Properties predicted by machine learning for possibly hypothetical materials

| Formula | Symmetry | System | Method | Remark | Result |
|---|---|---|---|---|---|
| amorphous hafnium strontium lanthanum oxide (Hf0.44Sr0.43La0.13O1.505) | - | - | ML-r2SCAN+rVV10 | a learned potential made the glass | Young's modulus 83 GPa |
| Sc9Al3AgPdPt6(1 1 0) slab | P4mm | - | ML-DFT (r2SCAN) | - | work function 3.74 eV |
| Ti2Cu7Sn2Pd10(0 0 1) slab | P2/m | - | ML-r2SCAN+rVV10 | - | work function 4.74 eV |
| GeS monolayer contacted by Pd(100) | - | - | ML-r2SCAN+rVV10 | - | unrelaxed work of separation 2.96 J/m² |
| Ba4Ca3P2S4(1 1 2) slab | P-4m2 | from the bulk band edges | ML-hybrid DFT (HSE06) | - | ionization potential 3.52 eV |
| Cs6VGa3Ag2Se11 | P-43m | - | ML-DFT (r2SCAN) | - | hole mass 2.96 m_e |
| V2Ni3O8 | F222 | - | ML-DFT (r2SCAN) | - | static dielectric constant 10.6 |
| molybdenum (Mo) | - | dilute Be solute | ML-DFT (r2SCAN) | - | heat of solution from its element 0.16 eV |
| MnN2 | I212121 | - | ML-hybrid DFT (HSE06) | - | estimated band gap 0.11 eV |
| V3Ir2O3 | Cmc21 | - | ML-r2SCAN+rVV10 | - | estimated band gap 0.00 eV |
| ScPd2 | C2/m | - | ML-DFT (r2SCAN) | - | mean linear thermal expansion at 300 K 12.2 ppm/K |
| Na6Li6Hf4Ti3S18(0 0 1) slab | P-1 | - | ML-DFT (r2SCAN) | - | work function 1.80 eV |